Rough figures, taken from calculations and perturbed at random.

Using approximate HSE06, we find that the binding energy Eb for neutral pair from neutral constituents (isolated defects minus complex) for B on Ga's site next to Mn on Ga's site in wurtzite GaN (P63mc) is 0.01 eV.
For the binding energy Eb for neutral pair from neutral constituents (isolated defects minus complex) of Hf on Ga's site next to Hf on Ga's site in β-Ga2O3 (C2/m), approximate HSE06 yields about -0.57 eV.
In the approximate HSE06 description of a N–Ge defect pair (N_O–Ge_La) in A-type lanthanum sesquioxide, the binding energy Eb for neutral pair from neutral constituents (isolated defects minus complex) is about 2.50 eV.
The table lists the approximate HSE06 binding energy Eb for neutral pair from neutral constituents (isolated defects minus complex) for a S–F defect pair (S_O–F_O) in wurtzite zinc monoxide as about -0.29 eV.
Here the binding energy Eb for neutral pair from neutral constituents (isolated defects minus complex) for an O–O defect pair (O_C–O_C) in 4H-carborundum is given by approximate HSE06 as 1.14 eV.
The binding energy Eb for neutral pair from neutral constituents (isolated defects minus complex) for a Ti–F defect pair (Ti_Hf–F_O) in hafnium(IV) silicate (I4_1/amd, #141), according to approximate HSE06, is about 2.98 eV.
We consider a vacancy of Zr next to interstitial H in monoclinic ZrO2 (P21/c) (remark: the host may rearrange around v_Zr–H_i(0); the host may rearrange around v_Zr(0); v_Zr can rearrange into a lower defect), for which the approximate HSE06 binding energy Eb for neutral pair from neutral constituents (isolated defects minus complex) is 5.03 eV.
With the approximate HSE06 functional, the binding energy Eb for neutral pair from neutral constituents (isolated defects minus complex) for a Cu–S defect pair (Cu_i–S_O) in monoclinic hafnium(IV) oxide (P2_1/c, #14) (remark: a level of S_O–Cu_i may be missing) works out to 0.41 eV.
The table lists the approximate HSE06 binding energy Eb for neutral pair from neutral constituents (isolated defects minus complex) for a vacancy–N defect pair (V_S–N_S) in 2H-tungsten(IV) sulfide (P6_3/mmc, #194) as about 0.29 eV.
Our approximate HSE06 estimate of the binding energy Eb for neutral pair from neutral constituents (isolated defects minus complex) for a Zn–La defect pair (Zn_Al–La_Al) in alpha-aluminum(III) oxide (R-3c, #167) is about 0.64 eV.
The binding energy Eb for neutral pair from neutral constituents (isolated defects minus complex) for Be on Ga's site next to N on O's site in β-Ga2O3 (C2/m), according to approximate HSE06, is 1.18 eV.
Approximate HSE06 binding energy Eb for neutral pair from neutral constituents (isolated defects minus complex) for F on O's site next to Mg on Zn's site in wurtzite ZnO (P63mc): 0.29 eV.
Property: binding energy Eb for neutral pair from neutral constituents (isolated defects minus complex); system: a P–Ga defect pair (P_Ge–Ga_Si) in zinc-blende SiGe (F-43m, #216, chemically ordered alloy); approximate HSE06 value: about 1.1 eV.
